Machine-learning estimates, not calculations

Within estimated hybrid DFT (HSE06), Na on Si's site next to Zn on Si's site in ZrSiO4 in I41/amd (remark: shallow levels aren't counted) is found to have a transition level ε(−/2−) measured down from the CBM of 4.59 eV.
Re on Ga's site next to interstitial H in beta-Ga2O3 in C2/m was studied in surrogate hybrid DFT (HSE06) (remark: shallow levels aren't counted), where its transition level ε(2+/+) measured down from the CBM equals 1.12 eV.
Interstitial F next to interstitial Li in 3C-SiC in F-43m was studied in ML-estimated hybrid DFT (HSE06) (remark: shallow levels aren't counted), where its transition level ε(2+/0) measured down from the CBM equals 1.8 eV.
Substitutional Sc on the Si site complexed with substitutional Mg on the Si site (Sc(Si)–Mg(Si)) in low quartz (SiO₂) was studied in ML-predicted hybrid DFT (HSE06) (remark: shallow levels aren't counted), where its transition level ε(0/−) measured down from the CBM equals 5.37 eV.
Within estimated hybrid DFT (HSE06), substitutional Ru complexed with substitutional O (Ru(C)–O(C)) in diamond (C) (remark: shallow levels aren't counted) is found to have a transition level ε(−/2−) measured down from the CBM of 0.1 eV.
Substitutional N on the O site complexed with substitutional Fe on the Zr site (N(O)–Fe(Zr)) in monoclinic ZrO₂ was studied in estimated hybrid DFT (HSE06) (remark: shallow levels aren't counted), where its transition level ε(+/2−) measured down from the CBM equals 2.9 eV.
Within ML-estimated hybrid DFT (HSE06), C on O's site next to Te on O's site in HfO2 in Pca21 (remark: shallow levels aren't counted) is found to have a transition level ε(2−/4−) measured down from the CBM of 0.2 eV.
Within ML-estimated hybrid DFT (HSE06), substitutional Li on the Y site complexed with substitutional Cl on the O site (Li(Y)–Cl(O)) in cubic Y₂O₃ in Ia3̄ (remark: shallow levels aren't counted) is found to have a transition level ε(3+/2+) measured down from the CBM of 5.3 eV.
Within ML-hybrid DFT (HSE06), As on Zn's site next to Ge on Zn's site in wurtzite ZnO in P63mc (remark: shallow levels aren't counted) is found to have a transition level ε(2+/+) measured down from the CBM of 0.48 eV.
Substitutional Ca on the B site complexed with substitutional Br on the N site (Ca(B)–Br(N)) in zinc-blende BN was studied in ML-predicted hybrid DFT (HSE06) (remark: shallow levels aren't counted), where its transition level ε(2+/+) measured down from the CBM equals 5.61 eV.